Surrogate-model predictions

We ran ML-estimated r2SCAN+rVV10 on a CuAu(101) coating on ZnF₂(100) (remark: this method has passed no lab check, and failed one on pairs that react) and found that its W_sep is 0.43 J/m^2.
When a tetragonal LaCuOS(101)/rhombohedral RbLuSe₂(101̄4) junction is calculated with ML-estimated r2SCAN+rVV10, the W_sep is 1.08 J/m^2.
We ran ML-estimated r2SCAN+rVV10 on Cmcm HfSi2(021) on Pnma GdScO3(100) (remark: this method failed a lab check: work of separation) and found that its W_sep is 1.34 J/m^2.
When Im-3m Li(100) on Cmcm ScGe2(010) is calculated with ML-estimated r2SCAN+rVV10, the W_sep is 2.32 J/m^2.